| crystal | symmetry | functional | result |
|---|---|---|---|
| Li6CrGaMo2O11 | Pna21 | ML-HSE | optical permittivity ε$_{opt}$ 4.17 |
| Mg$_2$O$_4$Zr | #12 | ML-r²SCAN | optical permittivity ε$_{opt}$ 3.29 |
| N$_3$TaZn$_2$ | #36 | ML-HSE | optical permittivity ε$_{opt}$ 5.79 |
| Ca$_2$LiO$_6$Tc | #225 | ML-r²SCAN | electronic contribution to the dielectric constant from r2SCAN 5.62 |
| Al$_7$Ga$_{24}$Ge$_6$N$_{35}$Sb | #8 | ML-r²SCAN | electronic contribution to the dielectric constant from r2SCAN 6.45 |
| Mg$_2$S$_3$Sr | #164 | ML-r2SCAN and r2SCAN+rVV10 | optical permittivity ε$_{opt}$ 4.84 |
| cesium calcium tribromide | #62 | ML-HSE | optical permittivity ε$_{opt}$ 2.88 |
| O$_6$SSb$_2$ | #18 | ML-r2SCAN and r2SCAN+rVV10 | optical permittivity ε$_{opt}$ 3.61 |
| tetragonal perovskite potassium metaniobate | - | ML-r²SCAN | optical permittivity ε$_{opt}$ 4.39 |
| K$_2$MgS$_4$Ti | #70 | ML-r²SCAN | electronic contribution to the dielectric constant from r2SCAN 3.72 |
| Cu2Hg3S4 | Pbcn | ML-r²SCAN | electronic contribution to the dielectric constant from r2SCAN 10.2 |
| AlCrLuO$_8$Pd | #2 | ML-HSE | optical permittivity ε$_{opt}$ 5.32 |
| Ca$_3$Ga$_8$MgO$_{16}$ | #5 | ML-r²SCAN | electronic contribution to the dielectric constant from r2SCAN 3.39 |
| KNi2Se3 | R-3m | ML-r2SCAN and r2SCAN+rVV10 | optical permittivity ε$_{opt}$ 11.6 |
| BN$_3$Zn$_3$ | #14 | ML-r²SCAN | electronic contribution to the dielectric constant from r2SCAN 5.58 |
| BiKNiO$_6$Te | #7 | ML-r2SCANh | optical permittivity ε$_{opt}$ 4.40 |